Properties predicted by machine learning for possibly hypothetical materials (not first-principles results)

Formula & Symmetry & Method & Result \\
\hline
orthorhombic BeNb$_{2}$Al$_{4}$O$_{12}$ & Pbam, orthorhombic & ML-r2SCAN meta-GGA & shear modulus μ 118 GPa \\
tetragonal Ru$_{2}$AlGe$_{2}$ & I4/mmm, tetragonal & ML-r2SCAN meta-GGA & free-carrier plasma frequency 4.69 eV \\